{"formula": "Al2InZn2", "sg": "Cmmm, orthorhombic", "xc": "ML-DFT (r2SCAN)", "single-crystal elastic constant C66 [GPa]": 23.1}
{"formula": "trigonal Ag2F(10-10)/cubic NaCl(100) Schottky contact", "xc": "ML-r2SCAN+rVV10 with HSE06 band edges", "remark": "this method failed a lab check", "barrier height ΦBp [eV]": 3.31}
{"formula": "BaCa3IrO6", "sg": "C2, monoclinic", "xc": "ML-DFT (r2SCAN)", "vm [km/s]": 3.18}
{"formula": "FrCs4KRh2F12", "sg": "P-31c", "xc": "ML-hybrid DFT (HSE06)", "predicted Eg^dir (with SOC) [eV]": 4.30}
{"formula": "B13H21BrO4", "sg": "P-1", "xc": "ML-r2SCAN+rVV10 shifted to the HSE06 gap", "direct optical absorption coefficient α at λ = 589 nm [per μm]": 0.0}
{"formula": "B1 MgO(100) on top of tetragonal LaCuOS(001)", "xc": "ML-r2SCAN+rVV10", "interface dipole (ID) [eV]": -1.04}
{"formula": "Fm-3m Li2S(110) on P4/nmm LaCuOS(101)", "xc": "ML-r2SCAN+rVV10", "interface dipole (ID) [eV]": 0.20}
{"formula": "LaFe5Zn6", "sg": "P2", "xc": "ML-DFT (r2SCAN)", "charge-current spin polarization Pj [%]": 61}
{"formula": "CaPd4Sb8Y7", "sg": "Pm-3m, cubic", "xc": "ML-DFT (r2SCAN)", "E [GPa]": 95}
{"formula": "Ta3MoMn2", "sg": "P4/mmm", "xc": "ML-DFT (r2SCAN)", "single-crystal elastic constant C13 [GPa]": 147}
{"formula": "Cd5Nb4Mg", "sg": "P4/mmm", "xc": "ML-DFT (r2SCAN)", "single-crystal elastic constant C66 [GPa]": 36.7}
{"formula": "La2Si3Zn5", "sg": "P4mm, tetragonal", "xc": "ML-DFT (r2SCAN)", "C_abs/V of a small sphere in water (400–700 nm) [μm²/μm³]": 11.5}